Estimated by a model fitted to DFT

formula, method, remark, work of interfacial separation [J/m^2]
Cmmm BiTi8O7(010) on Fm-3m SrS(100), ML-r2SCAN+rVV10, this method failed a lab check: work of separation, 0.69